Estimates for ideal, clean interfaces

| formula | theory | remark | separation work [J m⁻²] |
|---|---|---|---|
| BaI2(001) on top of cubic C(111) | ML-predicted r²SCAN+rVV10 | - | 0.6 |
| CuMnAs(100) on top of TiO2(100) (P42/mnm) | ML-predicted r²SCAN+rVV10 | this method failed a lab check: work of separation | 0.9 |
| Pm-3m LaPd3(110) on Pm-3n Nb3Pt(110) | ML-predicted r²SCAN+rVV10 | - | 4.1 |
| ScSi(010) on top of Pt2Si(100) | ML-predicted r²SCAN+rVV10 | - | 3.2 |
| Cmcm SrSn(010) on I4/mcm Co2B(211) | ML-predicted r²SCAN+rVV10 | - | 1.8 |
| P4/mmm MnIr(112) on Fm-3m TiC(100) | ML-predicted r²SCAN+rVV10 | - | 3 |
| Zr9S2(001) on top of Pd4S(001) | ML-predicted r²SCAN+rVV10 | - | 5.1 |
| Sr2Si(100) on top of hexagonal MoTe2(0001) | ML-predicted r²SCAN+rVV10 | - | 0.6 |
| Y5Ge3(0001) on top of Nb2AlC(0001) | ML-predicted r²SCAN+rVV10 | - | 3.6 |
| ε-GaSe(0001) on top of TeO2(110) | ML-predicted r²SCAN+rVV10 | - | 0.2 |
| V3Sb(100) on top of TaP(001) | ML-predicted r²SCAN+rVV10 | - | 5.4 |
| Mo(110) on top of Ti5Al2C3(0001) | ML-predicted r²SCAN+rVV10 | - | 4.9 |
| I4/mcm Zr2Si(001) on R-3m Ba3P2O8(0001) | ML-predicted r²SCAN+rVV10 | this method failed a lab check: work of separation | 0.7 |
| Co2MnSi(111) on top of NbRu(110) | ML-predicted r²SCAN+rVV10 | - | 4.7 |
| PdCu3(110) on top of ZnP2(001) | ML-predicted r²SCAN+rVV10 | this method failed a lab check: work of separation | 2.2 |
| B6As(01-12) on top of SiC(111)B (F-43m) | ML-predicted r²SCAN+rVV10 | - | 4.7 |
| PtSn2(111) on top of TaSi2(10-11) | ML-predicted r²SCAN+rVV10 | - | 1.8 |
| PtSi(011) on top of Tl(0001) | ML-predicted r²SCAN+rVV10 | - | 1.4 |
| I4/mcm CoSn2(100) on Pm-3m PrHg(111) | ML-predicted r²SCAN+rVV10 | - | 2.3 |
| PtIn2(111) on top of BiOI(001) | ML-predicted r²SCAN+rVV10 | this method failed a lab check: work of separation | 0.4 |
| CoO(100) on top of tetragonal GeO2(110) | ML-predicted r²SCAN+rVV10 | - | 1 |
| ScSe(100) on top of RbCl(110) | ML-predicted r²SCAN+rVV10 | this method failed a lab check: work of separation | 0.3 |
| Cu2O(110) on top of Ba2PdF6(100) | ML-predicted r²SCAN+rVV10 | - | 1 |
| ZrB12(100) on top of Hf5Si3(10-10) | ML-predicted r²SCAN+rVV10 | - | 4.5 |